Estimated by a model fitted to DFT

anatase TiO2, diffusing Mo interstitials, q = +3 | estimated HSE06 | migration barrier: 1.66 eV
rock-salt MgO, Co in interstitial configuration [+3] | ML-predicted r2SCAN | energy barrier for diffusion (excluding formation): 0.98 eV
CaF2 [Fm-3m], In interstitial [+1], fluorite-type | ML-r2SCAN | migration barrier: 1.22 eV
zinc-blende GaP, Mo interstitial, q = 0 | estimated r2SCAN | kinetic barrier to long-range diffusion: 1.2 eV
TaC [Fm-3m], Cu migration by the vacancy mechanism, rock-salt, on C's site, paired with a vacancy of C | ML-r2SCAN | activation energy for migration: 4.11 eV
diamond, Zr interstitial with charge +2 | ML-estimated r2SCAN | migration barrier: 2.43 eV
TiC [Fm-3m], N(Ti) diffusing via V(Ti), rock-salt | surrogate r2SCAN | kinetic barrier to long-range diffusion: 5.04 eV
ZnO [P63mc], diffusing Pd interstitials [+2], wurtzite | estimated r2SCAN | migration barrier: 0.98 eV
SrTiO3 [I4/mcm], F hopping via vacancies, tetragonal, on O's site, paired with a vacancy of O, charge +3 | surrogate HSE06 | rate-limiting migration barrier: 0.73 eV
Ge, substitutional P on the Ge sublattice diffusing with a Ge vacancy in charge state +1, diamond-cubic | surrogate HSE06 | energy barrier for diffusion (excluding formation): 1.68 eV
Ga2O3 [C2/m], carbon migration by the interstitial mechanism, β-phase, charge -2 | ML-r2SCAN | migration enthalpy: 1.53 eV
BN, I_N with a neighbouring V_N in the +1 charge state, hexagonal | ML-r2SCAN | rate-limiting migration barrier: 5.91 eV
MoS2 [P63/mmc], diffusion of interstitial vanadium, bulk 2H, neutral charge state | ML-r2SCAN | migration barrier: 1.31 eV
ZnSe, As in interstitial configuration in the +3 charge state, zinc-blende | ML-predicted HSE06 | long-range migration barrier: 1.09 eV
Al2O3 [C2/m], Mn(Al) diffusing via V(Al) in the -3 charge state, θ-phase | ML-r2SCAN | migration barrier: 2.61 eV
SiC [F-43m], bismuth migration by the vacancy mechanism, 3C, on C's site, paired with a vacancy of C, charge 0 | ML-estimated r2SCAN | migration energy: 5.58 eV